Estimates, from a fitted model

For each compound: ML-estimated enthalpy of formation [eV per atom]; ML-estimated volume per atom [Å³/atom]
scandium dioxide (ScO2): -3.3 10.66
RbAsI4Cl2: -0.68 38.0
MoAu5: 0.13 16.56
Cu2SiO4: -1.8 10.56
ZnRb2Ca2Br8: -2.0 34.3
Pt2NiCr2Cl4O16: -0.8 15.32
Zn2P6O17: -2.3 12.62
CsC: -0.02 34.1
TlCdBiSeBr4: -0.80 31.1
Pb2BeZr: -0.22 20.8
Li8SnTe6: -0.9 25.4
AgSi: 0.09 17.46
CrO0.776N0.194: -1.6 10.19
Cu3NbSb3S7: -0.49 21.5
NbO3: -2.6 13.20
In3AsSe3: -0.57 28.4